Machine-learning estimates, not calculations

Q: What does ML-estimated HSE06 give for a Mn-on-Hf substitution paired with a La-on-Hf substitution in polar orthorhombic HfO2 [Pca21, orthorhombic]?
A: The binding energy (positive if they attract) (La_Hf(-1) + Mn_Hf(0) → La_Hf–Mn_Hf(-1)) is 0.22 eV.

Task: estimate the estimated HSE06 result for Te on Ge's site next to interstitial Cl in diamond-cubic Ge [Fd-3m].
Answer: binding energy (positive if they attract) (Te_Ge(+2) + Cl_i(0) + e⁻ → Te_Ge–Cl_i(+1)) 0.73 eV

Task: estimate the estimated HSE06 result for the Mn interstitial paired with a Cd-on-Al substitution in alpha-Al2O3.
Answer: binding energy (positive if they attract) (Fermi level at mid-gap) 0.74 eV

Task: estimate the ML-predicted HSE06 result for Ca on Sn's site next to interstitial H in rutile SnO2 [P42/mnm].
Answer: binding energy (positive if they attract) (Fermi level at the conduction band's bottom) 1.4 eV

Q: What does ML-estimated HSE06 give for a Si monovacancy paired with a Ga-on-C substitution in 4H-SiC?
A: The binding energy (positive if they attract) (between neutral defects) is 3.53 eV.

Task: estimate the surrogate HSE06 result for the F interstitial paired with an O monovacancy in α-quartz SiO2.
Answer: binding energy (positive if they attract) (Fermi level at the valence band's top) 1.86 eV

Task: estimate the estimated HSE06 result for Sn on Zn's site next to interstitial Zn in wurtzite ZnO [P63mc].
Answer: binding energy (positive if they attract) (between neutral defects) 0.05 eV

Task: estimate the ML-HSE06 result for Se on O's site next to interstitial N in HfZrO4 [Pc] (an ordered alloy).
Answer: binding energy (positive if they attract) (Se_O(+2) + N_i(+3) → Se_O–N_i(+5)) 0.02 eV

Task: estimate the ML-HSE06 result for the Mn interstitial paired with an Al substitutional in diamond cubic Si.
Answer: binding energy (positive if they attract) (between neutral defects) 1.69 eV

Q: What does estimated HSE06 give for an O monovacancy paired with a La-on-Ga substitution in β-Ga2O3 [C2/m, monoclinic]?
A: The binding energy (positive if they attract) (between neutral defects) is 0.28 eV.

Task: estimate the ML-predicted HSE06 result for a N self-interstitial paired with a Ga monovacancy in wurtzite GaN.
Answer: binding energy (positive if they attract) (v_Ga(-1) + N_i(+1) → v_Ga–N_i(0)) 4.23 eV

Q: What does ML-estimated HSE06 give for the Na interstitial paired with a N-on-As substitution in CuAu-I ordered InGaAs2 [P-4m2, tetragonal] (an ordered alloy)?
A: The binding energy (positive if they attract) (Fermi level at the conduction band's bottom) is -0.04 eV.